ML-HSE06 hybrid DFT predicts that a C_O center in BaMo₄O₈(PO₄)₂ in I4̄2m, No. 121 (remark: further charges may be stable) has a transition level above valence band (+1/0) of 1.18 eV.

ML-HSE06 hybrid DFT gives a Se_F center in trigonal potassium germanium fluoride (remark: further charges may be stable) a transition level above valence band (+1/0) of 3.75 eV.

ML-DD-RSH-CAM predicts that a v_F center in MgPtF₆ in R3̄, No. 148 (remark: further charges may be stable) has a transition level above valence band (+1/0) of 3.52 eV.

ML-HSE06 hybrid DFT gives a Sb_Sn center in SnB₄S₇ in Pmn2₁, No. 31 (remark: further charges may be stable) a transition level above valence band (+1/0) of 1.92 eV.

ML-r2SCAN with HSE06 band edges predicts that O vacancy in Bi2Fe2Al2O9 in Pbam (remark: further charges may be stable) has a transition level above valence band (+1/0) of 2.40 eV.

ML-HSE06 hybrid DFT predicts that a Pm_Zn center in ZnBeSi₂N₄ in I4̄, No. 82 (remark: further charges may be stable; 4f levels left out) has a transition level above valence band (+1/0) of 4.58 eV.

ML-r2SCAN with HSE06 band edges gives Si on V's site in SrVO2(SeO3)F in Pbca (remark: further charges may be stable) a transition level above valence band (+1/0) of 1.63 eV.

ML-r2SCAN with HSE06 band edges gives an Al_Zn center in Zn₂Ge₂As₃P in C2, No. 5 (remark: further charges may be stable) a transition level above valence band (+1/0) of 1.35 eV.

ML-r2SCAN with HSE06 band edges predicts that a S_Ti center in Sr₂ZnTiS₅ in Cmc2₁, No. 36 (remark: further charges may be stable) has a transition level above valence band (+1/0) of 0.48 eV.

ML-HSE06 hybrid DFT gives a Br_Te center in Au₃NbTe₄ in P4̄3m, No. 215 (remark: further charges may be stable) a transition level above valence band (+1/0) of 0.87 eV.

ML-r2SCAN with HSE06 band edges gives a N_O center in B₁₁O₁₅N in P1, No. 1 (remark: further charges may be stable) a transition level above valence band (+1/0) of 0.56 eV.

ML-r2SCAN+rVV10 with HSE06 band edges predicts that a Ho_Sr center in Sr₄SbAsO in I4mm, No. 107 (remark: further charges may be stable; 4f levels left out) has a transition level above valence band (+1/0) of 1.74 eV.

ML-r2SCAN+rVV10 with HSE06 band edges predicts that a Fe_W center in W₇OsS₁₆ in P6̄m2, No. 187 (remark: further charges may be stable) has a transition level above valence band (+1/0) of 0.21 eV.

ML-HSE06 hybrid DFT gives Ni on Cu's site in Cu2CdSiSeS3 in Cm (remark: further charges may be stable) a transition level above valence band (+1/0) of 0.76 eV.

ML-HSE06 hybrid DFT predicts that a Cl_O center in CaZnO₂ in Pna2₁, No. 33 (remark: further charges may be stable) has a transition level above valence band (+1/0) of 3.79 eV.

ML-HSE06 hybrid DFT predicts that Li on Zn's site in Zn5SeS4 in I-4m2 (remark: further charges may be stable) has a transition level above valence band (+1/0) of 0.03 eV.

ML-r2SCAN with HSE06 band edges gives a B_C center in carborundum (SiC) in P3m1, No. 156 (remark: further charges may be stable) a transition level above valence band (+1/0) of 0.25 eV.

ML-r2SCAN with HSE06 band edges predicts that a substitutional vanadium impurity at the Zn site in CdZnGe₂P₄ in I4̄, No. 82 (remark: further charges may be stable) has a transition level above valence band (+1/0) of 0.85 eV.

ML-HSE06 hybrid DFT gives an As_Si center in Ga₄SiO₈ in C2/m, No. 12 (remark: further charges may be stable) a transition level above valence band (+1/0) of 3.51 eV.

ML-HSE06 hybrid DFT predicts that an Al_Si center in AlSi₆P in R3m, No. 160 (remark: further charges may be stable) has a transition level above valence band (+1/0) of 0.02 eV.

ML-r2SCAN+rVV10 with HSE06 band edges predicts that a Sb_Ge center in germanium(IV) selenide (GeSe₂) in Fdd2, No. 43 (remark: further charges may be stable) has a transition level above valence band (+1/0) of 1.22 eV.

ML-r2SCAN+rVV10 with HSE06 band edges predicts that Te on Sb's site in InHfSbS5 in Pnma (remark: further charges may be stable) has a transition level above valence band (+1/0) of 1.21 eV.

ML-DD-RSH-CAM predicts that interstitial Nb in BiNbO4 in I41/a (remark: further charges may be stable) has a transition level above valence band (+1/0) of 3.69 eV.

ML-r2SCAN with HSE06 band edges gives a Zr_Ac center in Ac₃ZnAlSe₇ in P6₃, No. 173 (remark: further charges may be stable) a transition level above valence band (+1/0) of 1.84 eV.

ML-DD-RSH-CAM gives a v_As center in Ti₂Ir₂GaAs in Pm, No. 6 (remark: further charges may be stable) a transition level above valence band (+1/0) of 0.46 eV.

ML-r2SCAN with HSE06 band edges predicts that a Pm_Na center in NaSi₂N₃ in Cmc2₁, No. 36 (remark: further charges may be stable; 4f levels left out) has a transition level above valence band (+1/0) of 4.50 eV.

ML-HSE06 hybrid DFT gives a P_Sb center in Li₄Cu₂SbP in Pmn2₁, No. 31 (remark: further charges may be stable) a transition level above valence band (+1/0) of 0.01 eV.

ML-r2SCAN+rVV10 with HSE06 band edges gives Sm at the Cu position in Cu$_2$BeSiTe$_4$ in I-42m (remark: further charges may be stable; 4f levels left out) a transition level above valence band (+1/0) of 0.41 eV.

ML-HSE06 hybrid DFT predicts that a F_O center in double perovskite barium indium niobate (remark: further charges may be stable) has a transition level above valence band (+1/0) of 4.22 eV.

ML-r2SCAN with HSE06 band edges gives a F_S center in CuMg₂InS₄ in I4̄2m, No. 121 (remark: further charges may be stable) a transition level above valence band (+1/0) of 1.54 eV.

ML-r2SCAN with HSE06 band edges predicts that a Va_O center in lanthanum orthovanadate (LaVO₄) in I4₁/amd, No. 141 (remark: further charges may be stable) has a transition level above valence band (+1/0) of 3.58 eV.

ML-r2SCAN+rVV10 with HSE06 band edges predicts that a S_Cl center in cesium sodium lanthanum chloride (Cs₂NaLaCl₆) in Fm3̄m, No. 225 (remark: further charges may be stable) has a transition level above valence band (+1/0) of 2.06 eV.